These calculated values have been blurred a little, so none is exact

4H-carborundum, Ga_Si-Mg_Si by approximate HSE06 -> (2−/3−) thermodynamic transition level above the valence band edge 2 eV
monoclinic hafnium(IV) oxide (space group #14), F_O defect by approximate HSE06 -> (+/0) thermodynamic transition level above the valence band edge 5.55 eV